Estimated by a model fitted to DFT

ML-HSE06 gives Se on O's site next to Si on Hf's site in m-HfO2 an energy lowering upon pairing, Se_O(+6) + Si_Hf(0) → Se_O–Si_Hf(+6) of 2.85 eV.
ML-predicted HSE06 gives Be substituting for Hf adjacent to one Hf atom in place of a host Zr atom in HfZrO4 (Pc) (an ordered alloy) a binding energy with the Fermi level at the conduction band's bottom of -0.04 eV.